Formula, Space group, Case, Method, Remark, Result
monoclinic SrP2S6, C2/c, -, ML-r²SCAN+rVV10, without LO-TO splitting, top optical phonon 640 cm-1
tetragonal Ba5Si3F, I4/mcm, -, ML-r2SCAN meta-GGA, -, bulk modulus 30 GPa
monoclinic CuTe16IrPd3Rh3(1 0 -1) slab, C2/m, -, ML-r2SCAN meta-GGA, -, adsorption energy of SH by r2SCAN 0.0 eV
Pt impurity in Al at T = 400 K, -, -, ML-r2SCAN meta-GGA, -, free energy of segregation to grain boundaries -0.6 eV
"interface of Ca0.5Sr0.5SnO3 with SrTi0.5Sn0.5O3, strained to LaScO3 (001)", -, -, an ML model of a dielectric-dependent hybrid + SOC, this method failed a lab check, hole barrier from the first layer into the second -0.4 eV
orthorhombic CaPt2Au10, Fmmm, "neutral vacancy on the Pt sublattice, Pt-rich", ML-r2SCAN meta-GGA, -, defect formation energy 0.6 eV
orthorhombic BPu2O6, Immm, -, ML-HSE06 hybrid DFT, -, estimated band gap 0.3 eV
tetragonal SrMgPF(1 0 2) slab, P4/nmm, from the bulk band edges, ML-HSE06 hybrid DFT, -, ionization energy 4.3 eV